Sr7CaP8I8O16 [C2]
functional: ML-r²SCAN
hole mass: 2.6 m_e

Rb14Zn7SiI4Br28 [Pccm]
functional: ML-r2SCAN+rVV10
hole mass: 5 m_e

Ba4MgRe2O12 [R-3m]
functional: ML-r2SCAN+U
hole mass: 4 m_e

Mn3VSb2(NO4)6 [Amm2]
functional: ML-r2SCAN+U
hole mass: 6 m_e